Surrogate-model predictions for known or invented materials (not simulated directly)

Q: What does ML-r²SCAN+rVV10 give for GaRbSe2 (P-1, #2)?
A: The Poisson's ratio (μ) is 0.310.

Task: estimate the ML-r²SCAN+rVV10 result for Tl4Sb4TeS7 (P1) (at 300 K).
Answer: volumetric heat capacity at constant volume 1.39 MJ/(m³ K)

Q: What does ML-r²SCAN+U give for GeAs2O6 (P4_2/mnm, #136) (at 300 K)?
A: The median heat-carrier lifetime is 5.0 ps.

Task: estimate the ML-r²SCAN+rVV10 result for Tl2KCsCl8 (I-4, #82) (at 300 K).
Answer: median heat-carrier lifetime 4.8 ps